Estimates, from a fitted model

Columns: ML-estimated bandgap [electron volts]; ML-estimated modulus of elasticity [GPa]; ML-estimated bulk modulus K [GPa]; ML-estimated total thermal conductivity [W/mK]; ML-estimated Debye temperature [kelvin]
GeI0.6Br3.4 3.3, 13.0, 9.5, 0.68, 110
In8S1.7Te13.3 1.0, 33.2, 24.4, 0.56, 160
Li2PtO2 2.1, 101, 98, 5.6, 340
KTa0.3Nb0.7O3 3.2, 194, 140, 4.32, 470
triclinic HgGeO3 (P-1) 3.2, 76, 72, 3.59, 260
Pb0.95Al0.05O2 1.7, 125, 151, 7.7, 300
Y0.96La0.04N 1.7, 286, 171, 7.9, 570
CdSe0.92S0.08 (F-43m) 1.7, 43.4, 54, 4.13, 180
GeSSe 2.6, 29.6, 17.9, 3.22, 190
Cs2RbInCl6 4.9, 20.3, 16.0, 0.60, 150
KInTe1.96W0.04O6 4.0, 58, 41.8, 1.45, 260
KGdZnWO6 3.7, 142, 124, 1.86, 370
rhombohedral Al6Se (R-3m) 1.3, 95, 69, 20.2, 420
Sr2Sb2S0.03Se2.97O2 1.7, 50, 38.7, 0.99, 210
Sr2SnCO6 4.7, 128, 110, 2.13, 440
GeI1.8Cl0.2 2.4, 23.9, 19.0, 0.72, 130